Output of a DFT surrogate for known or invented materials (not simulated directly):

We ran ML-DFT-r2SCAN on GeBa₅S₈ (P31m) and found that its largest longitudinal piezoelectric charge coefficient is 16 pC/N.
When Cu₂SiO₄ (I4̄2m) is calculated with ML-DFT-r2SCAN, the largest longitudinal piezoelectric charge coefficient is 3 pC/N.
We ran ML-r2SCAN+rVV10 and r2SCAN on ordered Mg₀.₅Cd₀.₅Te (Pmn2₁) and found that its largest longitudinal piezoelectric charge coefficient is 5 pC/N.
When MnK₂GeS₄ (Pmn2₁) is calculated with ML-r2SCAN and PBEsol+U, the largest longitudinal piezoelectric charge coefficient is 8 pC/N.